Machine-learning estimates, not calculations

Q: What does ML-predicted r2SCAN+rVV10 give for a hexagonal VB₂ (101̄2)/rhombohedral CuCrO₂ (11̄02) junction (remark: this method failed a lab check: work of separation)?
A: The ideal work of separation (W_sep) is 3.01 J m⁻².

Q: What does ML-predicted r2SCAN+rVV10 give for a cubic AgBr (100)/orthorhombic SrHfO₃ (010) junction?
A: The ideal work of separation (W_sep) is 1.05 J m⁻².

Q: What does ML-predicted r2SCAN+rVV10 give for a rhombohedral AlF₃ (101̄1)/orthorhombic Si₂N₂O (010) junction?
A: The ideal work of separation (W_sep) is 1.52 J m⁻².

Task: estimate the ML-predicted r2SCAN+rVV10 result for a hexagonal Mg (0001)/cubic ScS (100) junction.
Answer: ideal work of separation (W_sep) 0.8 J m⁻²

Q: What does ML-predicted r2SCAN+rVV10 give for a tetragonal CuInSe₂ (101)/monoclinic Ba₂ZnO₃ (010) junction?
A: The ideal work of separation (W_sep) is 0.53 J m⁻².

Task: estimate the ML-predicted r2SCAN+rVV10 result for a hexagonal Sc₅Ge₃ (101̄0)/orthorhombic InS (100) junction (remark: this method failed a lab check: work of separation).
Answer: ideal work of separation (W_sep) 2.56 J m⁻²

Task: estimate the ML-predicted r2SCAN+rVV10 result for a cubic Ti₃AlN (110)/cubic ZnGa₂O₄ (110) junction (remark: this method failed a lab check: work of separation).
Answer: ideal work of separation (W_sep) 3.47 J m⁻²

Task: estimate the ML-predicted r2SCAN+rVV10 result for C2/c Ta6S(100) on Pm-3n Nb3Pt(110).
Answer: ideal work of separation (W_sep) 4.98 J m⁻²